# Predictions of a model fitted to DFT for possibly hypothetical materials

When BaSnH16C11O5 (P-1) is calculated with ML-r2SCAN, the static relative permittivity is 4.68.
When Ba4Y4O11 (Cmmm) is calculated with ML-r²SCAN+U and PBEsol+U, the static relative permittivity is 29.7.
When Ga3AlP4 (P-43m) is calculated with ML-r²SCAN and r²SCAN+rVV10, the static relative permittivity is 10.8.
When Sm2HfO5 (P21/c) is calculated with ML-r2SCAN, the static relative permittivity is 21.8.
We ran ML-PBE0 on Sr5(BO3)3Cl (C2221) and found that its static relative permittivity is 9.9.
When Zn5Sn2Si3N10 (I-4) is calculated with ML-r²SCAN and r²SCAN+rVV10, the static relative permittivity is 10.0.
We ran ML-r2SCAN on BaAu2F12 (P-4m2) and found that its static relative permittivity is 4.74.
When Rb2PtF6 (P63/mmc) is calculated with ML-r2SCAN, the static relative permittivity is 5.32.